# ML estimates for real and hypothetical materials

Calculations on K2CuUS4 in P2/m with ML-r2SCAN+rVV10 shifted to the HSE06 gap yield a predicted optical absorption onset relative to Eg of 0.208 eV.

With ML-r2SCAN+rVV10 shifted to the HSE06 gap, we obtain for C18H16FNO in P2_1 a predicted optical absorption onset relative to Eg of 0.044 eV.